## non-crystalline Al$_{0.35}$Pb$_{0.3}$Ta$_{0.19}$Bi$_{0.16}$O$_{1.54}$
ML-r2SCAN results
remark: a learned potential made the glass
static dielectric constant: 17.2